# Properties predicted by machine learning for possibly hypothetical materials

* amorphous Ta59Bi33Al8 oxide: ML-r2SCAN+rVV10 (remark: a learned potential made the glass) material density 7.8 g/cm3
* non-crystalline Mg₀.₅₉Zr₀.₄₁O₁.₄₁: ML-r2SCAN+rVV10 (remark: a learned potential made the glass) material density 4.3 g/cm3
* a-Co₀.₈Sb₀.₂: ML-r2SCAN+rVV10 (remark: a learned potential made the glass) material density 8.6 g/cm3
* amorphous Ge52Ga16Te32: ML-r2SCAN+rVV10 (remark: a learned potential made the glass) material density 5.4 g/cm3
* non-crystalline P₃₂Si₆₈: ML-r²SCAN (remark: a learned potential made the glass) material density 3.2 g/cm3
* non-crystalline Hf₀.₆₇La₀.₁₃Si₀.₁₂Zr₀.₀₈O₁.₉₃₅: ML-r2SCAN+rVV10 (remark: a learned potential made the glass) material density 7.9 g/cm3
* non-crystalline Te₀.₅₂Zn₀.₃₆Hf₀.₁₂O₁.₆₄: ML-r2SCAN+rVV10 (remark: a learned potential made the glass) material density 6.0 g/cm3
* non-crystalline As₄₃Ge₃₁Te₂₆: ML-r2SCAN+rVV10 (remark: a learned potential made the glass) material density 5.2 g/cm3
* amorphous Si79As18Co3: ML-r²SCAN (remark: a learned potential made the glass) material density 3.7 g/cm3
* a-B₉Co₈₁Ni₁₀: ML-r²SCAN (remark: a learned potential made the glass) material density 8.7 g/cm3
* amorphous Hf55La41Sr4 oxide: ML-r2SCAN+rVV10 (remark: a learned potential made the glass) material density 7.8 g/cm3
* non-crystalline Mg₀.₅₃Si₀.₄₄Ba₀.₀₃O₁.₄₄: ML-r2SCAN+rVV10 (remark: a learned potential made the glass) material density 2.9 g/cm3